Machine-learning estimates, not calculations

Calculations on P21/c Co2Al9(001) on Im-3m Cs(100) with estimated r2SCAN+rVV10 yield a work of separation of 0.85 J m-2.